Compound	Space group	System	Method	Remark	Result
SrLaAuS3	Cmcm	Co on Sr's site	an ML model of the study of a defect (r²SCAN, against HSE06's band edges)	further charges may be stable	formation energy of the defect with the Fermi level at mid-gap, under growth conditions that favour it 1.52 eV
KTa0.5Nb0.5O3/AgNbO3 heterostructure grown on CaSnO3(001)	-	-	an ML model of a dielectric-dependent hybrid+SOC	this method failed a lab check	CBO (AgNbO3 relative to KTa0.5Nb0.5O3) -0.27 eV